{"formula": "Se4Ni2Au3", "sg": "C2/m", "xc": "ML-DFT-r2SCAN", "Debye characteristic temperature [K]": 168}
{"formula": "CaLaMg₂Sm₂", "sg": "P6̄2m, #189", "xc": "ML-DFT-r2SCAN", "Debye characteristic temperature [K]": 195}
{"formula": "Cs₂Dy₂Hg₂Se₃Te₃", "sg": "P1̄, #2", "xc": "ML-r2SCAN+rVV10", "Debye characteristic temperature [K]": 152}
{"formula": "Al₉Au₂Fe₂SbY₂", "sg": "P3̄m1, #164", "xc": "ML-DFT-r2SCAN", "Debye characteristic temperature [K]": 375}
{"formula": "Pr₂Se₅Zr", "sg": "Pnma, #62", "xc": "ML-DFT-r2SCAN", "Debye characteristic temperature [K]": 274}
{"formula": "AlMgSr₂", "sg": "Cmcm, #63", "xc": "ML-DFT-r2SCAN", "Debye characteristic temperature [K]": 254}
{"formula": "Sr3Ca2TaO9", "sg": "C2", "xc": "ML-r2SCAN+U", "Debye characteristic temperature [K]": 411}
{"formula": "CrV₁₂Zn₃", "sg": "Pmmm, #47", "xc": "ML-DFT-r2SCAN", "Debye characteristic temperature [K]": 452}
{"formula": "As2C8O15", "sg": "P21", "xc": "ML-DFT-r2SCAN", "Debye characteristic temperature [K]": 264}
{"formula": "Al9Ga3Sb4P8", "sg": "P21/c", "xc": "ML-DFT-r2SCAN", "Debye characteristic temperature [K]": 398}
{"formula": "C6H16Cl2As2Sn", "sg": "P-1", "xc": "ML-r2SCAN+rVV10", "Debye characteristic temperature [K]": 238}
{"formula": "LaScSn₄", "sg": "P3̄m1, #164", "xc": "ML-DFT-r2SCAN", "Debye characteristic temperature [K]": 226}
{"formula": "Fe₂H₄Ni", "sg": "I4/mmm, #139", "xc": "ML-DFT-r2SCAN", "Debye characteristic temperature [K]": 544}
{"formula": "Gd2Pt3Co9", "sg": "Cmcm", "xc": "ML-DFT-r2SCAN", "Debye characteristic temperature [K]": 304}
{"formula": "Sc6As2N", "sg": "Fm-3m", "xc": "ML-DFT-r2SCAN", "Debye characteristic temperature [K]": 426}
{"formula": "B₉NSc", "sg": "R3̄m, #166", "xc": "ML-DFT-r2SCAN", "Debye characteristic temperature [K]": 1036}
{"formula": "Gd₂O₈Sr₅", "sg": "I4/mmm, #139", "xc": "ML-DFT-r2SCAN", "Debye characteristic temperature [K]": 405}
{"formula": "Mo₄V₂Zr₃", "sg": "P3̄m1, #164", "xc": "ML-DFT-r2SCAN", "Debye characteristic temperature [K]": 304}
{"formula": "Cu₃Ir₂Sc₄Si₃", "sg": "P2/c, #13", "xc": "ML-DFT-r2SCAN", "Debye characteristic temperature [K]": 423}
{"formula": "Cu24Ni3Sb4Au", "sg": "P-6m2", "xc": "ML-DFT-r2SCAN", "Debye characteristic temperature [K]": 297}
{"formula": "YbZn11", "sg": "I41/amd", "xc": "ML-DFT-r2SCAN", "Debye characteristic temperature [K]": 346}
{"formula": "Ir₂MgRu", "sg": "P4/mmm, #123", "xc": "ML-DFT-r2SCAN", "Debye characteristic temperature [K]": 403}
{"formula": "BaGa₂Po₂S₂", "sg": "P3̄m1, #164", "xc": "ML-r2SCAN+rVV10", "Debye characteristic temperature [K]": 174}
{"formula": "AuHfPd", "sg": "I4mm, #107", "xc": "ML-DFT-r2SCAN", "Debye characteristic temperature [K]": 267}
{"formula": "Hf₂MgO₅", "sg": "Cmcm, #63", "xc": "ML-r2SCAN+U", "Debye characteristic temperature [K]": 428}
{"formula": "Fe3Al9Ru", "sg": "P63/mmc", "xc": "ML-DFT-r2SCAN", "Debye characteristic temperature [K]": 578}
{"formula": "AuBa₂In₄Pt₃", "sg": "P4̄m2, #115", "xc": "ML-DFT-r2SCAN", "Debye characteristic temperature [K]": 130}
{"formula": "Mo₃Sc₅", "sg": "Pmm2, #25", "xc": "ML-DFT-r2SCAN", "Debye characteristic temperature [K]": 336}
{"formula": "Al₂GaLa₉", "sg": "P4/mmm, #123", "xc": "ML-DFT-r2SCAN", "Debye characteristic temperature [K]": 195}
{"formula": "Nb7Sn6Ga8", "sg": "I-4m2", "xc": "ML-DFT-r2SCAN", "Debye characteristic temperature [K]": 392}
{"formula": "ScGa4Cu2Bi3As3", "sg": "P2/m", "xc": "ML-r2SCAN+rVV10", "Debye characteristic temperature [K]": 228}
{"formula": "SrNiAu", "sg": "Imma", "xc": "ML-DFT-r2SCAN", "Debye characteristic temperature [K]": 226}